# Neural-network predictions for known or invented materials

Within ML-HSE, the (011) surface of K6NaAgO4 (P1) (from the bulk band edges) is found to have a valence band maximum below the vacuum level of 2.5 eV.